Estimated by a model fitted to DFT

P4$_{2}$/mnm Ti$_{2}$N(110)/I-42m Cu$_{2}$CdSnTe$_{4}$(101) by estimated r²SCAN+rVV10 (remark: this method failed a lab check: work of separation) → interface separation energy 3.3 J m⁻²